Surrogate-model predictions

compound; theory; interfacial work of separation [J m-2]
CrB-type NiB(010)/marcasite-type NiSb2(010) stack; estimated r²SCAN+rVV10; 1.5
cubic PtSn2(111)/orthorhombic YGe3(001) stack; estimated r²SCAN+rVV10; 1.2